crystal & space group & functional & result \\
\hline
Co$_{3}$Ni$_{4}$V$_{2}$ & No. 1 & ML-r2SCAN meta-GGA & cohesive energy 4.8 eV per atom \\
Ag3Zn13 & Amm2 & ML-r2SCAN meta-GGA & atomic volume 15 Å³/atom \\
LiCa2ReN4 & Pmn21 & ML-r2SCAN meta-GGA & electron effective mass for density of states calculations 4 m_0 \\
BiAlF6 & P-1 & ML-r2SCAN+U & average speed of sound 2.4 km s⁻¹ \\
Ca6Fe2Co10Si9Sn3 & Pmm2 & ML-r2SCAN meta-GGA & energy of the lowest non-ferromagnetic order relative to the ferromagnetic state -16 meV per magnetic atom \\
NbSI2 & C2 & ML-r2SCAN+D4 & Young's modulus 34 GPa \\
Ni7Ge3Pd3Rh2 & Pnma & ML-r2SCAN meta-GGA & vibrational free energy F$_{vib}$ at T = 200 K 12 meV atom⁻¹ \\
MgPdAlGe2 & I-4m2 & ML-r2SCAN meta-GGA & best-axis ρλ 17 ×10⁻¹⁶ Ω m² \\